Surrogate-model predictions

monoclinic HfO2 (P21/c), In_Hf-Be_i pair / ML-HSE06 (remark: shallow levels aren't counted) / ε(-2/-3) referenced to the valence band edge 5.63 eV